1. tetragonal Sr<sub>3</sub>Sn<sub>2</sub>O<sub>7</sub> in #139, neutral O vacancy (V<sub>O</sub>), O-rich chemical potentials: ML-r²SCAN E<sub>f</sub> 4.49 eV
2. tetragonal MgTa<sub>5</sub>Mn<sub>5</sub>InW<sub>8</sub> in #123: ML-r²SCAN estimated VBM–CBM gap 0.00 eV
3. RuB<sub>2</sub>(110) [Pmmn]/AlGaN<sub>2</sub>(100) [Pmc2<sub>1</sub>] [wurtzite (11-20)] junction: ML-r2SCAN+rVV10 (remark: this method failed a lab check) work of separation 2.32 J/m²
4. amorphous Sn63Sr18In11Zn8 oxide: ML-r2SCAN with HSE06's shift (remark: a learned potential made the glass; this method failed a lab check) estimated band gap energy by the Tauc method 2.54 eV
5. monolayer HfS2 on RuAl(110): ML-r2SCAN+rVV10 with HSE06 band edges (remark: this method failed a lab check) n-type barrier height 0.46 eV
6. monoclinic Al<sub>3</sub>B<sub>3</sub>Pt<sub>2</sub>O<sub>13</sub> in #4: ML-r2SCAN, quasi-harmonic to first order r²SCAN orientation-averaged coefficient of linear thermal expansion at 300 K 4.0 ppm/K
7. Li2Nb3O6 in P63/mcm, neutral O vacancy, O-rich: ML-r²SCAN E<sub>f</sub> 5.42 eV
8. interface of In<sub>0.4375</sub>Ga<sub>0.5625</sub>As<sub>0.875</sub>P<sub>0.125</sub> with Al<sub>0.1875</sub>Ga<sub>0.8125</sub>P on a (001) Ge substrate: ML-HSE06 with spin–orbit coupling (remark: this method failed a lab check) conduction-band edge of Al<sub>0.1875</sub>Ga<sub>0.8125</sub>P above that of In<sub>0.4375</sub>Ga<sub>0.5625</sub>As<sub>0.875</sub>P<sub>0.125</sub> 0.22 eV
9. W in Im-3m, dilute Ni solute: ML-r²SCAN enthalpy of dissolution of the solute from its elemental form 1.28 eV
10. TiAl(101)/ZnF<sub>2</sub>(110): ML-r2SCAN+rVV10 with HSE06 band edges n-type barrier height 1.19 eV
11. amorphous hafnium zirconium aluminum oxynitride (Hf<sub>0.75</sub>Zr<sub>0.16</sub>Al<sub>0.09</sub>O<sub>0.858</sub>N<sub>0.731</sub>): ML-r²SCAN (remark: a learned potential made the glass) static dielectric constant ε<sub>0</sub> 24.3
12. cubic Cd<sub>3</sub>ZnS<sub>4</sub> in #215, substitutional Ta on the Cd site (Ta<sub>Cd</sub>): ML-r2SCAN with HSE06 band edges (remark: further charges may be stable) (0/+) donor level above the valence band 2.31 eV
13. C18H14Cl2CoN2 in P2/c: ML-HSE06 estimated VBM–CBM gap 3.08 eV
14. MgFe6Ge6 in P6/mmm, Fe migration by the vacancy mechanism, path: the easiest: ML-r2SCAN on a learned potential's paths diffusion energy barrier 1.45 eV
15. hexagonal LaCuGe (10-10) surface in #186: ML-r²SCAN r2SCAN-calculated chlorine adsorption energy ΔE_Cl -3.02 eV
16. monoclinic Sr<sub>18</sub>Ga<sub>6</sub>Ru<sub>3</sub>Ag<sub>34</sub> in #12: ML-HSE06 estimated VBM–CBM gap 0.00 eV